Surrogate-model predictions

crystal & method & remark & interface separation energy [J m-2] \\
\hline
film of tin(110) on lanthanum tristannide (111) & ML-predicted r2SCAN+rVV10 & - & 1.19 \\
film of VIr$_3$(111) on silver(100) & ML-predicted r2SCAN+rVV10 & - & 2.95 \\
film of YMg(100) on zirconium diboride (11$\bar{2}$0) & ML-predicted r2SCAN+rVV10 & - & 3.43 \\
I4/mmm TiH2(112) on P-3m1 SnS2(0001) & ML-predicted r2SCAN+rVV10 & this method failed a lab check: work of separation & 1.34 \\
film of copper disulfide (100) on AlInAs$_2$(001) [zincblende (100)] & ML-predicted r2SCAN+rVV10 & this method failed a lab check: work of separation & 0.66 \\
Pnma ZrPtGe(101) on P63/mmc SrIn2P2(0001) & ML-predicted r2SCAN+rVV10 & this method failed a lab check: work of separation & 2.07 \\
P63/mmc Zr2InN(10-10) on P63/mmc Co(0001) & ML-predicted r2SCAN+rVV10 & - & 2.26 \\
R-3c GaF3(0001) on I4/mmm KAgO(101) & ML-predicted r2SCAN+rVV10 & - & 1.05 \\
film of Co$_2$FeAl(111) on bismuth telluride (0001) & ML-predicted r2SCAN+rVV10 & this method failed a lab check: work of separation & 2.03 \\
film of vanadium monoboride (001) on Ni$_3$Sn$_4$(001) & ML-predicted r2SCAN+rVV10 & - & 3.2 \\
P6/mmm SrAg5(11-21) on P63/mmc Ti2GaC(0001) & ML-predicted r2SCAN+rVV10 & - & 2.82 \\
film of Ta$_3$Al$_2$C(110) on AlInP$_2$(112) [zincblende (110)] & ML-predicted r2SCAN+rVV10 & this method failed a lab check: work of separation & 2.3 \\